Predictions of a model fitted to DFT for materials that may not exist

At the ML-r²SCAN+rVV10 with HSE06 band edges level, RuB2(110) (Pmmn)/HfS2(0001) (P-3m1) (remark: this method failed a lab check) shows an electron Schottky barrier of 0.23 eV. According to ML-r²SCAN+rVV10 with HSE06 band edges, TiSi2(010) (Fddd)/CaCN2(01-12) (R-3m) (remark: this method failed a lab check) has an electron Schottky barrier of 2.01 eV. At the ML-r²SCAN+rVV10 with HSE06 band edges level, ScPt3(100) (Pm-3m)/SrSb2O6(10-11) (P-31m) (remark: this method failed a lab check) shows an electron Schottky barrier of 0.73 eV. According to ML-r²SCAN+rVV10 with HSE06 band edges, P42/mnm RuO2(110) on P42/mnm SnO2(110) (remark: this method failed a lab check) has an electron Schottky barrier of 0.31 eV. At the ML-r²SCAN+rVV10 with HSE06 band edges level, Pd(100) (Fm-3m)/ThCl4(001) (I41/amd), fit 2 (remark: this method failed a lab check) shows an electron Schottky barrier of 1.59 eV. At the ML-r²SCAN+rVV10 with HSE06 band edges level, Co2FeAl(100) (Fm-3m)/AlGa3N4(010) (Cm) [wurtzite (11-20)] (remark: this method failed a lab check) shows an electron Schottky barrier of 1.53 eV. According to ML-r²SCAN+rVV10 with HSE06 band edges, Sn(100) (I41/amd)/PdP2O6(210) (Pmna) (remark: this method failed a lab check) has an electron Schottky barrier of 2.53 eV. According to ML-r²SCAN+rVV10 with HSE06 band edges, V3Sb(100) (Pm-3n)/As2Se3(010) (P21/c) (remark: this method failed a lab check) has an electron Schottky barrier of 1.28 eV.